Estimated by a model fitted to DFT

BaNbO3 (110)/strontium nitride bromide (0001) interface
functional: ML-predicted r2SCAN+rVV10
remark: this method failed a lab check: work of separation
ideal work of separation: 0.63 J m⁻²

CaNb2O4 (010)/germanium (111) interface
functional: ML-predicted r2SCAN+rVV10
ideal work of separation: 1.32 J m⁻²

AuZn (110)/tin dioxide (110) interface
functional: ML-predicted r2SCAN+rVV10
remark: this method failed a lab check: work of separation
ideal work of separation: 1.5 J m⁻²

hexagonal carbon (0001)/Ge2ON2 (100) interface
functional: ML-predicted r2SCAN+rVV10
remark: this method failed a lab check: work of separation
ideal work of separation: 0.36 J m⁻²

YbHg (111)/tantalum disulfide (0001) interface
functional: ML-predicted r2SCAN+rVV10
ideal work of separation: 2.06 J m⁻²

potassium selenide (110)/Ca3SiO (001) interface
functional: ML-predicted r2SCAN+rVV10
ideal work of separation: 0.63 J m⁻²

ZrPtGe (001)/rhombohedral germanium telluride (11-20) interface
functional: ML-predicted r2SCAN+rVV10
remark: this method failed a lab check: work of separation
ideal work of separation: 1.57 J m⁻²

molybdenum (110)/Na2PtO2 (001) interface
functional: ML-predicted r2SCAN+rVV10
remark: this method failed a lab check: work of separation
ideal work of separation: 1.43 J m⁻²

cobalt disilicide (110)/LaRh2 (100) interface
functional: ML-predicted r2SCAN+rVV10
ideal work of separation: 3.7 J m⁻²

R-3m KErS2(0001) on P21/m Zn3Mo2O9(001)
functional: ML-predicted r2SCAN+rVV10
ideal work of separation: 0.59 J m⁻²

copper germanium telluride (010)/Y2BiO2 (103) interface
functional: ML-predicted r2SCAN+rVV10
ideal work of separation: 0.69 J m⁻²

R-3c TeO3(10-11) on P-3m1 Sm2O2S(0001)
functional: ML-predicted r2SCAN+rVV10
ideal work of separation: 2.29 J m⁻²